A fitted model's guesses for known or invented materials (not calculations).

a-Se-Ge-P (11 at.% Ge and 6 at.% P, balance Se) by ML-r2SCAN with HSE06's shift (remark: a learned potential made the glass; this method failed a lab check) => predicted E_g (Tauc) 1.6 eV
Ba₂CuAu (space group No. 194) by ML-r2SCAN => free-carrier plasma frequency 2.8 eV
Pt(001)–SnO(001) interface by ML-r2SCAN+rVV10 (remark: this method failed a lab check) => reversible work per unit area to separate the interface into two free surfaces 2.6 J/m2
CrPb₃OF₁₁ (space group No. 1) by ML-r2SCAN+U+rVV10 and HSE06 => ε_inf 3.2
BaAu₃Bi (space group No. 71) by ML-r2SCAN => free-carrier plasma frequency 3.8 eV
β-(Al₀.₃₇₅Ga₀.₆₂₅)₂O₃/β-Al₀.₂₅In₀.₅Ga₁.₂₅O₃ heterojunction, pseudomorphic on β-Ga₂O₃(2̄01) by an ML model of a dielectric-dependent hybrid + SOC (remark: this method failed a lab check) => conduction-band edge of the second layer above that of the first layer -0.6 eV
amorphous Y39Sr29Si21Mg11 oxide by ML-r2SCAN (remark: a learned potential made the glass) => formation energy -3.4 eV/atom
a-Se-Ge-As-Ga (25 at.% Ge, 16 at.% As and 5 at.% Ga, balance Se) by ML-r2SCAN+D3 (remark: a learned potential made the glass) => predicted band gap excluding tail states 1.6 eV